RuTi16Sn3O40 (P1) by ML-r2SCAN meta-GGA -> magnetization 0.017 T